According to ML-r²SCAN, the crystalline IrFe/a-HfO₂ interface (remark: a learned potential made the glass) has a unrelaxed work of separation of 1.94 J/m².

According to ML-r²SCAN, MgTa on amorphous ZrO2 (remark: a learned potential made the glass) has a unrelaxed work of separation of 2.10 J/m².

According to ML-r²SCAN, the ZrPt/a-Al₂O₃ interface (remark: a learned potential made the glass) has a unrelaxed work of separation of 2.86 J/m².

At the ML-r²SCAN level, the Y₃Ir/a-ZrO₂ interface (remark: a learned potential made the glass) shows a unrelaxed work of separation of 3.98 J/m².

According to ML-r²SCAN, the crystalline TiAlN₂/a-HfSiO₄ interface (remark: a learned potential made the glass) has a unrelaxed work of separation of 1.42 J/m².

At the ML-r²SCAN level, the HfCl/a-Al₂O₃ interface (remark: a learned potential made the glass) shows a unrelaxed work of separation of 1.31 J/m².

At the ML-r²SCAN level, the BeTl/a-ZrO₂ interface (remark: a learned potential made the glass) shows a unrelaxed work of separation of 1.73 J/m².

At the ML-r²SCAN level, the TiZn/a-Al₂O₃ interface, interfacial oxygen 2 nm⁻² (remark: a learned potential made the glass) shows a unrelaxed work of separation of 2.51 J/m².

At the ML-r²SCAN level, the Al₃Ti/a-Al₂O₃ interface, interfacial oxygen 2 nm⁻² (remark: a learned potential made the glass) shows a unrelaxed work of separation of 1.83 J/m².

At the ML-r²SCAN level, the W₃Ga/a-Al₂O₃ interface (remark: a learned potential made the glass) shows a unrelaxed work of separation of 1.19 J/m².

At the ML-r²SCAN level, the crystalline MoTa/a-HfO₂ interface (remark: a learned potential made the glass) shows a unrelaxed work of separation of 2.89 J/m².

According to ML-r²SCAN, Sn3Ru on amorphous Al2O3 (remark: a learned potential made the glass) has a unrelaxed work of separation of 0.33 J/m².